Estimates only: a machine-learned model predicted what each named method would give, and no value below is a calculation or measurement. Some random noise has been added.

Applied to a complex of one vacancy and three C on adjoining lattice sites in Ge, ML-HSE06 gives the full dissociation energy (cost of separating the cluster into a vacancy and individual dopants, all neutral) as 0.27 eV.
In the ML-HSE06 description of the Mg-on-Si substitution and the Ni interstitial side by side in SiGe, the pair binding energy (neutral charge states, negative if unbound) is about 1.6 eV.
Within the ML-HSE06 approximation, the binding energy (cost of moving the two defects far apart, all species neutral) for an extra Cu atom between lattice sites paired with substitutional Ta at nearest-neighbour distance in silicon takes the value 2.48 eV.
With exchange and correlation described by ML-HSE06, the trapping energy (energy released when the neutral cluster binds one more neutral interstitial) for the complex formed when an interstitial Cl atom joins the Sb3V cluster in silicon is about 2.5 eV.
At the ML-HSE06 level, the pair binding energy (energy of the isolated neutral defects minus that of the neutral pair) for SiGe (F-43m) with the Pt_Ge substitutional defect sitting right next to interstitial Hf is 1.9 eV.
As for interstitial O and an interstitial Co atom in adjacent positions in the silicon lattice, the binding energy (energy released when two neutral defects form a neutral pair) with ML-HSE06 comes out at 0.2 eV.
With the ML-HSE06 functional, the interstitial binding energy (relative to the existing neutral cluster and a distant neutral interstitial, positive if bound) for the vacancy-centred SnV cluster in Ge after capturing the Mo interstitial works out to 2.04 eV.
The pair binding energy for SiGe containing Ni substituting for Ge and a single Nb atom replacing Si as nearest neighbours (remark: all defects neutral), according to ML-HSE06, is 1.99 eV.
Entry for the dopant-decorated vacancy P2BeV in Si (remark: all defects neutral): ML-HSE06 overall binding energy = about 4.8 eV.
As for the vacancy-dopant cluster SbN2V in Si (Fd-3m), the cluster binding energy (isolated neutral vacancy and dopants minus the neutral cluster) with ML-HSE06 comes out at about 6.7 eV.
The ML-HSE06 result for the neutral-pair binding energy of one vanadium atom in an interstitial position as a nearest neighbour of the Zr interstitial in germanium is about 1.49 eV.
We report the ML-HSE06 neutral complex binding energy for the nearest-neighbour configuration of a single C interstitial and Ru at an interstitial site in germanium as 2.0 eV.
For Nb occupying one Si site next to the In-on-Si substitution in Si, the neutral binding energy (referenced to the two isolated neutral defects, positive if pairing is favoured) expected from ML-HSE06 is about 1.7 eV.
For the pair stabilization energy (energy saved by combining two neutral defects into a neutral complex) of the nearest-neighbour pair of substitutional Li on the Si site and As at a site normally held by Si in SiGe, ML-HSE06 yields about 1.34 eV.
The entry for F occupying one Ge site paired with N at an interstitial site at nearest-neighbour distance in SiGe (remark: all defects neutral) records the ML-HSE06 defect-defect binding energy as 3.1 eV.
For reference, the ML-HSE06 neutral complex binding energy for the nearest-neighbour pair of Sb occupying one Ge site and the C interstitial in germanium is about 0.4 eV.
